Surrogate-model predictions

Compound	Space group	System	Method	Remark	Result
monoclinic HfO2	P21/c	vacancy of Hf next to interstitial N	ML-estimated hybrid DFT (HSE06)	-	E_bind (neutral defects, positive if bound) 4.99 eV
4H-SiC	P6_3mc	complex formed by substitutional Zn on the Si site and Cu at an interstitial site	estimated hybrid DFT (HSE06)	shallow levels aren't counted	(0/−) thermodynamic transition level above the valence band edge 0.57 eV
α-quartz SiO2	P3221	interstitial K next to interstitial K	ML-estimated hybrid DFT (HSE06)	shallow levels aren't counted	(2+/0) thermodynamic transition level above the valence band edge 5.05 eV